Compound	Symmetry	Theory	Shear modulus [GPa]
ScAsO3	P21/m	ML-r2SCAN+rVV10	47.0
Sc3TiZn4	P4/mmm	ML-r²SCAN	50
TlRb2SbCl6	P2_1/c, no. 14	ML-r2SCAN+rVV10	6.6
MnBaAsF	P4/nmm, no. 129	ML-r²SCAN	32.5
Cu3ZnCaB6F28	C2/m, no. 12	ML-r²SCAN	13.0
YRh6Ga5	Cmmm	ML-GGA-PBEsol	70
AlAuH4S2BrCl5	P1, no. 1	ML-r2SCAN+rVV10	4.59
U3SiBr3	I4132	ML-r2SCAN+rVV10	19.7
Be4BAsO4	Pmn2_1, no. 31	ML-r²SCAN	147
LiCeCl6	P2_1/c, no. 14	ML-r2SCAN+U	6.2
MoNb2InO6	Amm2, no. 38	ML-r²SCAN	39.4
Re3Mo3LiTe8	R3, no. 146	ML-r2SCAN+rVV10	28.1
Cr2Zn2H	Cmce	ML-r²SCAN	68
Hf6ScIr	I4/mmm	ML-r²SCAN	57
C3HF6KO4S2	P-1, no. 2	ML-r2SCAN+rVV10	6.2
SnCuRu2	Pbcm, no. 57	ML-GGA-PBEsol	77
B5S3Sb3	Ama2, no. 40	ML-r²SCAN	44.7
HfNbCr	Imma	ML-r²SCAN	43.5
Mo2Sn2Se	R-3m	ML-r²SCAN	40.9
Hf3Zn5InCo2Rh	R-3m	ML-r²SCAN	57
RuBO2	C2	ML-r²SCAN	79
Pd8Co	I422, no. 97	ML-r²SCAN	59
BaCoIn4	Pmma	ML-r²SCAN	29.9
ZnTa3N	P-1, no. 2	ML-r²SCAN	100
MoNbAgO6	P-31c, no. 163	ML-r²SCAN	25.2
Al3CaLi3O7	R3m, no. 160	ML-r2SCAN+U	91
Pd9AgK2Si5	C2, no. 5	ML-GGA-PBEsol	30.0
ordered Al1.5Ga0.5Mo0.5W0.5Rh2	P-6m2, no. 187	ML-r²SCAN	98
MoZn3Al24Nb4	Pna2_1, no. 33	ML-r²SCAN	80
ZnCo4	Fdd2, no. 43	ML-r²SCAN	71
Co2SnGe3Pt	C2/m	ML-r²SCAN	63
Hf3Ga2Se4	P2_1/c, no. 14	ML-r²SCAN	41.9